Surrogate-model predictions

ML-estimated r2SCAN+rVV10 gives I4/mmm Sr₄As₂O(001) deposited on F4̄3m BAs(100) a work of separation of 1.37 J/m². ML-estimated r2SCAN+rVV10 gives F4̄3m InSb(111)A deposited on Fm3̄m ZrO₂(111) a work of separation of 0.53 J/m². ML-estimated r2SCAN+rVV10 predicts that I4/mmm OsAl₂(001) deposited on F4̄3m CdTe(100) has a work of separation of 1.11 J/m². ML-estimated r2SCAN+rVV10 gives P42/mnm TaO2(100) on I4122 CdAs2(110) (remark: this method failed a lab check: work of separation) a work of separation of 0.56 J/m².